{"formula": "CdMg5As4", "sg": "P-3m1", "case": "(10-10) surface", "xc": "ML-r2SCAN", "predicted band gap energy at the crystal face [eV]": 0.78}
{"formula": "(101̄0) Sc₂SrS₄ surface", "sg": "#176", "xc": "ML-r2SCAN", "predicted band gap energy at the crystal face [eV]": 1.75}
{"formula": "(010) FeSbO₂Cl₂ surface", "sg": "#15", "xc": "ML-r2SCAN+U", "predicted band gap energy at the crystal face [eV]": 1.50}
{"formula": "(101̄) Ca₆Te₅Se surface", "sg": "#12", "xc": "ML-r2SCAN+rVV10", "predicted band gap energy at the crystal face [eV]": 1.93}
{"formula": "Al2GeTe", "sg": "I-42d", "case": "(110) surface", "xc": "ML-r2SCAN+rVV10", "predicted band gap energy at the crystal face [eV]": 0.86}
{"formula": "(001) CuGd₂TlS₄ surface", "sg": "#63", "xc": "ML-r2SCAN", "predicted band gap energy at the crystal face [eV]": 1.00}
{"formula": "scandium aluminate (ScAlO₃)", "sg": "#12", "case": "(201̄) face", "xc": "ML-r2SCAN", "predicted band gap energy at the crystal face [eV]": 4.53}
{"formula": "(010) Y₄SrSi₅O₁₇ surface", "sg": "#11", "xc": "ML-r2SCAN", "predicted band gap energy at the crystal face [eV]": 4.19}
{"formula": "(0001) apatite-type Ba₅As₃O₁₂F surface", "xc": "ML-r2SCAN", "predicted band gap energy at the crystal face [eV]": 4.75}
{"formula": "(011) Pd₃As₂O₈ surface", "sg": "#2", "xc": "ML-r2SCAN", "predicted band gap energy at the crystal face [eV]": 0.31}
{"formula": "BaAlO(BO3)", "sg": "Pccn", "case": "(010) surface", "xc": "ML-r2SCAN", "predicted band gap energy at the crystal face [eV]": 4.64}
{"formula": "Ca2CuO3", "sg": "Immm", "case": "(001) surface", "xc": "ML-r2SCAN", "predicted band gap energy at the crystal face [eV]": 1.19}